Values estimated by a neural network for possibly hypothetical materials (not calculations)

ML-DD-RSH-CAM run on BaHfLaNaS5 (P-1), Zr_La center (remark: further charges may be stable) finished: charge-state transition level (0/−) referenced to the VBM = 2.98 eV
ML-r2SCAN meta-GGA run on Li8SSb2 (Immm) finished: effective mass of electrons = 0.39 m_0
ML-r2SCAN+U run on clinopyroxene CrGe2LiO6 (111) surface (P2_1/c), from the bulk band edges finished: ionization energy = 7.20 eV
ML-r2SCAN+rVV10 run on Bi2Hf (001) surface (P4/nmm) finished: electron work function = 4.50 eV
ML-HSE06 hybrid DFT run on KSrFeTeO6 (F-43m) finished: predicted bandgap energy = 2.92 eV
ML-r2SCAN meta-GGA run on F7Na3Zr (Cm) finished: effective mass of electrons = 5.2 m_0
ML-r2SCAN meta-GGA run on CeCuS2 (102) surface (P2_1/c) finished: ionization energy = 3.91 eV
ML-r2SCAN meta-GGA run on IrLaP2Rh (P4/nmm) finished: formation energy per atom = -1.22 eV per atom
ML-r2SCAN+rVV10 run on WSe2(0001)/TeO3(0001) interface, fit 2 (remark: this method failed a lab check) finished: ideal work of separation = 0.75 J/m^2
an ML model of the study of adsorption in HSE06 (starting from r2SCAN's structures) run on PtSnTb (013) surface (Pnma) finished: DFT-HSE06 adsorption energy of atomic fluorine = -2.16 eV
ML-r2SCAN+rVV10 run on VN(100)/single-layer WSi2N4 junction finished: unrelaxed interfacial cleavage energy = 0.43 J/m^2
ML-r2SCAN+rVV10 with HSE06 band edges run on Ba5N4 (Cmce), O_N center (remark: further charges may be stable) finished: charge-state transition level (+/0) referenced to the VBM = 1.06 eV
ML-r2SCAN meta-GGA run on CaPd2Rh3Sn2 (P-3m1) finished: bulk modulus K = 127 GPa
ML-r2SCAN+rVV10 run on Ba9Rh2Si6O24 (R-3) finished: bulk modulus K = 94 GPa
ML-r2SCAN and r2SCAN+rVV10 run on Bi2S5 (C2/c) finished: static ε_r = 44.4
ML-HSE06 + spin-orbit coupling run on junction between AlxGa1−xAs (x = 0.125) and AlP1−xSbx (x = 0.0625), coherently strained to (001)-oriented AlAs (remark: this method failed a lab check) finished: valence band offset of Al0.125Ga0.875As with respect to AlP0.9375Sb0.0625 = 0.58 eV